ML-r²SCAN with HSE06's shift gives amorphous Hf₁₆Ti₁₁.₃Zr₆O₆₆.₇ (remark: a learned potential made the glass; this method failed a lab check) a predicted Tauc gap of 4.30 eV.

ML-r²SCAN with HSE06's shift predicts that melt-quenched amorphous Ta$_{0.59}$Hf$_{0.26}$Ba$_{0.15}$O$_{2.145}$ (remark: a learned potential made the glass; this method failed a lab check) has a predicted Tauc gap of 4.88 eV.

ML-r²SCAN with HSE06's shift gives amorphous SiAsSe (atomic ratio Si:As:Se = 36:29:35) (remark: a learned potential made the glass; this method failed a lab check) a predicted Tauc gap of 1.74 eV.

ML-r²SCAN with HSE06's shift gives melt-quenched amorphous S$_{12}$Sb$_{50}$Si$_{38}$ (remark: a learned potential made the glass; this method failed a lab check) a predicted Tauc gap of 0.41 eV.

ML-r²SCAN with HSE06's shift gives amorphous GaCaTeSe (atomic ratio Ga:Ca:Te:Se = 35:11:35:19) (remark: a learned potential made the glass; this method failed a lab check) a predicted Tauc gap of 1.43 eV.

ML-r²SCAN with HSE06's shift gives amorphous AgGe (atomic ratio Ag:Ge = 11:89) (remark: a learned potential made the glass; this method failed a lab check) a predicted Tauc gap of 0.27 eV.

ML-r²SCAN with HSE06's shift predicts that melt-quenched amorphous Nb$_{0.46}$Mg$_{0.28}$Ti$_{0.17}$Y$_{0.09}$O$_{1.905}$ (remark: a learned potential made the glass; this method failed a lab check) has a predicted Tauc gap of 4.32 eV.

ML-r²SCAN with HSE06's shift predicts that amorphous Si₃₃Mg₁₁.₆O₁₁.₁N₄₄.₃ (remark: a learned potential made the glass; this method failed a lab check) has a predicted Tauc gap of 4.67 eV.

ML-r²SCAN with HSE06's shift predicts that amorphous Al₂₂.₇B₉.₈Ta₅.₃O₆₂.₁ (remark: a learned potential made the glass; this method failed a lab check) has a predicted Tauc gap of 5.19 eV.

ML-r²SCAN with HSE06's shift predicts that amorphous Cu47Si40Ti7Hf6 oxide (remark: a learned potential made the glass; this method failed a lab check) has a predicted Tauc gap of 4.21 eV.

ML-r²SCAN with HSE06's shift predicts that amorphous Sn₂₈Hf₃.₃Si₂O₆₆.₇ (remark: a learned potential made the glass; this method failed a lab check) has a predicted Tauc gap of 2.59 eV.

ML-r²SCAN with HSE06's shift predicts that amorphous Si₃₁.₁Al₂.₇O₆₆.₂ (remark: a learned potential made the glass; this method failed a lab check) has a predicted Tauc gap of 7.60 eV.

ML-r²SCAN with HSE06's shift predicts that amorphous GeSbTe (atomic ratio Ge:Sb:Te = 20:34:46) (remark: a learned potential made the glass; this method failed a lab check) has a predicted Tauc gap of 0.47 eV.

ML-r²SCAN with HSE06's shift predicts that amorphous La₃₁.₆Lu₈.₄O₆₀ (remark: a learned potential made the glass; this method failed a lab check) has a predicted Tauc gap of 4.86 eV.

ML-r²SCAN with HSE06's shift predicts that amorphous Si₁₆.₂Al₁₂.₅La₈.₁O₆₃.₂ (remark: a learned potential made the glass; this method failed a lab check) has a predicted Tauc gap of 6.53 eV.

ML-r²SCAN with HSE06's shift gives amorphous Si₁₅.₈La₁₄.₇P₄.₆O₆₅ (remark: a learned potential made the glass; this method failed a lab check) a predicted Tauc gap of 6.48 eV.